Surrogate-model predictions

Q: What does ML-predicted r²SCAN+rVV10 give for P-3m1 TiTe2(0001) on Fm-3m Ag(111)?
A: The work of separation is 1 J/m².

Q: What does ML-predicted r²SCAN+rVV10 give for K2O(111) [Fm-3m]/Bi4Te3(10-14) [R-3m]?
A: The work of separation is 0.3 J/m².

Q: What does ML-predicted r²SCAN+rVV10 give for Ba2NF(01-12) [R-3m]/Cs2TeBr6(111) [Fm-3m]?
A: The work of separation is 0.4 J/m².

Q: What does ML-predicted r²SCAN+rVV10 give for GaSb(111)A [F-43m]/MoSe2(0001) [P63/mmc]?
A: The work of separation is 0.3 J/m².

Q: What does ML-predicted r²SCAN+rVV10 give for Na(110) [Im-3m]/Nb5Si3(100) [I4/mcm]?
A: The work of separation is 1.3 J/m².

Q: What does ML-predicted r²SCAN+rVV10 give for ScB12(100) [Fm-3m]/OsP2(010) [Pnnm] (remark: this method failed a lab check: work of separation)?
A: The work of separation is 3 J/m².

Task: estimate the ML-predicted r²SCAN+rVV10 result for I-4 Ni3P(110) on P63/mmc Re(0001).
Answer: work of separation 3.8 J/m²

Q: What does ML-predicted r²SCAN+rVV10 give for ZrO2(11-1) [P21/c]/AgInO2(01-12) [R-3m]?
A: The work of separation is 1.5 J/m².

Task: estimate the ML-predicted r²SCAN+rVV10 result for ZnCl2(110) [Pna21]/Li2PdO2(011) [Immm].
Answer: work of separation 0.6 J/m²

Q: What does ML-predicted r²SCAN+rVV10 give for SiSe2(010) [Ibam]/LaYO3(100) [Pnma]?
A: The work of separation is 0.4 J/m².

Q: What does ML-predicted r²SCAN+rVV10 give for CuZn(110) on Sn-ended Zr2SnC(0001) (211 MAX structure) (remark: this method has passed no lab check, and failed one on pairs that react)?
A: The work of separation is 2.2 J/m².

Task: estimate the ML-predicted r²SCAN+rVV10 result for TiSi2(010) [Cmcm]/Li3Sb(100) [Fm-3m] (remark: this method failed a lab check: work of separation).
Answer: work of separation 1.4 J/m²

Q: What does ML-predicted r²SCAN+rVV10 give for Fm-3m Ni(110) on Fm-3m Pt(111)?
A: The work of separation is 4.5 J/m².

Q: What does ML-predicted r²SCAN+rVV10 give for RbBr(110) [Fm-3m]/ZnCN2(110) [I-42d]?
A: The work of separation is 0.4 J/m².

Q: What does ML-predicted r²SCAN+rVV10 give for ZrW2(110) [Fd-3m]/Mg(0001) [P63/mmc]?
A: The work of separation is 2.9 J/m².

Q: What does ML-predicted r²SCAN+rVV10 give for YPt2(100) [Fd-3m]/Zr3Ge(100) [P42/n]?
A: The work of separation is 3.7 J/m².

Task: estimate the ML-predicted r²SCAN+rVV10 result for V3B4(001) [Immm]/Y2BiO2(001) [I4/mmm].
Answer: work of separation 2.5 J/m²

Task: estimate the ML-predicted r²SCAN+rVV10 result for Zn(0001) [P63/mmc]/Sb(0001) [R-3m].
Answer: work of separation 0.6 J/m²

Q: What does ML-predicted r²SCAN+rVV10 give for GdGaO3(001) [Pnma]/KLaO2(10-14) [R-3m]?
A: The work of separation is 1.1 J/m².

Q: What does ML-predicted r²SCAN+rVV10 give for TbZn(100) [Pm-3m]/La2O2Te(102) [I4/mmm] (remark: this method failed a lab check: work of separation)?
A: The work of separation is 1.3 J/m².

Q: What does ML-predicted r²SCAN+rVV10 give for WSi2(001) [I4/mmm]/CuPN2(101) [I-42d] (remark: this method failed a lab check: work of separation)?
A: The work of separation is 2.9 J/m².

Task: estimate the ML-predicted r²SCAN+rVV10 result for Pd3Sn(100) [Pm-3m]/Sm2O2Se(01-11) [P-3m1] (remark: this method failed a lab check: work of separation).
Answer: work of separation 1.4 J/m²

Q: What does ML-predicted r²SCAN+rVV10 give for Nb3B4(001) [Immm]/CoSn2(100) [I4/mcm]?
A: The work of separation is 2.9 J/m².

Task: estimate the ML-predicted r²SCAN+rVV10 result for CuAl2(211) [I4/mcm]/Sc2C(0001) [P-3m1].
Answer: work of separation 2.8 J/m²

Task: estimate the ML-predicted r²SCAN+rVV10 result for LiPd(10-11) [P-6m2]/PtCoO2(0001) [R-3m].
Answer: work of separation 4.3 J/m²

Q: What does ML-predicted r²SCAN+rVV10 give for Pm-3m HoMg(100) on Fd-3m LaRh2(100)?
A: The work of separation is 3.3 J/m².

Task: estimate the ML-predicted r²SCAN+rVV10 result for ZnTe(110) [F-43m]/C(110) [Fd-3m].
Answer: work of separation 1.5 J/m²

Task: estimate the ML-predicted r²SCAN+rVV10 result for W(110) [Im-3m]/CaPdF6(01-12) [R-3] (remark: this method failed a lab check: work of separation).
Answer: work of separation 3.6 J/m²

Q: What does ML-predicted r²SCAN+rVV10 give for R-3m PdCoO2(0001) on Fm-3m Mg2Sn(111) (remark: this method failed a lab check: work of separation)?
A: The work of separation is 3.1 J/m².

Q: What does ML-predicted r²SCAN+rVV10 give for Ir(111) on Ta2Si(101) (CuAl2 structure) (remark: this method has passed no lab check, and failed one on pairs that react)?
A: The work of separation is 5.1 J/m².

Task: estimate the ML-predicted r²SCAN+rVV10 result for SnO(001) [P4/nmm]/AgScSe2(10-10) [P-3m1].
Answer: work of separation 0.5 J/m²

Q: What does ML-predicted r²SCAN+rVV10 give for Ti3AlC2(0001) [P63/mmc]/TaSi2(10-10) [P6422]?
A: The work of separation is 4 J/m².